Machine-learning estimates, not calculations

compound; space group; case; theory; remark; result
HfZrO4; Pc; Sc on Hf's site next to Sc on Zr's site, an ordered alloy; ML-predicted hybrid DFT (HSE06); shallow levels aren't counted; transition level above valence band (+2/+1) 0.43 eV
beta-gallium sesquioxide; C2/m, #12; Y_Ga–N_O center; ML-hybrid DFT (HSE06); shallow levels aren't counted; transition level above valence band (+1/0) 1.77 eV
4H-carborundum; -; V_C–Ag_Si center; estimated hybrid DFT (HSE06); shallow levels aren't counted; transition level above valence band (-2/-3) 3.14 eV
AlN (aluminium nitride); -; Mn_Al–Ge_Al center; ML-hybrid DFT (HSE06); shallow levels aren't counted; transition level above valence band (+1/0) 1.75 eV
quartz (silicon(IV) oxide); P3221, #154; Cu_i–Mg_Si center; ML-hybrid DFT (HSE06); shallow levels aren't counted; transition level above valence band (0/-1) 2.83 eV
monoclinic HfO2; P21/c; W on Hf's site next to interstitial Li; ML-predicted hybrid DFT (HSE06); shallow levels aren't counted; transition level above valence band (+3/+2) 2.63 eV
cubic scandium sesquioxide; Ia-3, #206; Cu_i–Cl_i center; surrogate hybrid DFT (HSE06); shallow levels aren't counted; transition level above valence band (+2/+1) 2.73 eV
rutile tin(IV) oxide; -; Hf_Sn–Be_Sn center; estimated hybrid DFT (HSE06); shallow levels aren't counted; transition level above valence band (0/-1) 1.13 eV